# Predictions of a model fitted to DFT

We ran ML-r2SCAN on Na2TiSi3O9 in #3 (remark: without LO-TO splitting) and found that its ω_max(Γ) is 1131 cm⁻¹. We ran ML-r2SCAN on dilute-limit Ca incorporation in wolfram in #217 and found that its enthalpy of solution from the pure element is 4.41 eV. We ran ML-r2SCAN on Sr2Ru2Ga3 in #12 and found that its formation energy from the elements is -0.35 eV/atom. When Fm-3m Cu(100) on F-43m BAs(100) is calculated with ML-r2SCAN+rVV10 with HSE06 band edges (remark: this method failed a lab check), the E_c − E_F at the interface is 1.47 eV. We ran ML-r2SCAN+rVV10 on SrLi3Bi2BrO5 in C2 and found that its effective mass of electrons is 0.78 mₑ. When the (10-1) facet of Ca4Ni3Ga in #6 is calculated with ML-r2SCAN, the surface energy is 0.72 J/m2. We ran ML-r2SCAN on LaRh2P in #221 and found that its estimated E_gap is 0.00 eV. We ran ML-r2SCAN+U on the Mg_Ni–Ni_Mg double antisite in Mg24ZnNi7O32 in #221 (charge: 0) and found that its formation energy of a close antisite pair is -0.01 eV. We ran ML-HSE06+SOC on AlAs0.125Sb0.875/GaAs on GaAs(110) (remark: this method failed a lab check) and found that its valence band offset (AlAs0.125Sb0.875 relative to GaAs) is 0.66 eV. When magnesium thioindate in #91 is calculated with ML-r2SCAN+U and HSE06, the static relative permittivity is 11.0. We ran ML-r2SCAN+rVV10 on the (211) facet of AgAlGeSe4 in #82 and found that its surface energy is 0.61 J/m2. When melt-quenched amorphous H0.52Zr0.45Cu0.03 (ρ = 2.168 g/cm³) is calculated with ML-r2SCAN+rVV10 (remark: a learned potential made the glass), the ΔE_f is -0.48 eV/atom. When SbOsO4 in #137 is calculated with ML-HSE06, the estimated E_gap is 0.85 eV. We ran ML-r2SCAN+U on AgSb3(CO3)4 in #155 and found that its K_0 is 43.2 GPa. We ran ML-r2SCAN+rVV10 on TiO2(112) (I41/amd) grown on cubic ScAl3(110) (remark: this method failed a lab check) and found that its ideal work of separation is 1.81 J/m2. When the (10-3) surface of Sr3Mg2CdHg3P6 in P2/m is calculated with ML-r2SCAN, the ionization energy is 4.07 eV. When the (001) facet of Fe9Pt4 in #87 is calculated with ML-r2SCAN, the surface energy is 2.19 J/m2. When Mg3TaCr2Ni4Ir6 in #65 is calculated with ML-r2SCAN, the formation energy from the elements is -0.32 eV/atom. When antisite Ca on the Sr sublattice in SrCaS2 in #141 (in the growth that favours it most) is calculated with ML-r2SCAN+rVV10 with HSE06 band edges (remark: further charges may be stable), the formation energy ΔE_f with the Fermi level at the center of the bandgap is -0.02 eV. We ran ML-r2SCAN with HSE06's shift on melt-quenched amorphous Al0.59Ta0.41O1.91 (remark: a learned potential made the glass; this method failed a lab check) and found that its estimated Tauc gap is 4.93 eV. We ran ML-HSE06 on the (001) facet of BaYF5 in #11 (from the bulk band edges) and found that its ionization energy is 8.69 eV. When Ag9HgTeAu3Se8 in #7 is calculated with ML-r2SCAN, the estimated E_gap is 0.05 eV. We ran ML-r2SCAN+rVV10 with HSE06 band edges on a film of orthorhombic SrSnO3(010) on 1:2 ordered perovskite Ba3MgNb2O9(01-11) and found that its valence band offset (SrSnO3 relative to Ba3MgNb2O9) is -0.02 eV. When a Sn dopant on a P site in trilithium heptaphosphide in #19 is calculated with ML-r2SCAN with HSE06 band edges (remark: further charges may be stable), the (+/0) thermodynamic transition level above the valence band edge is 0.56 eV.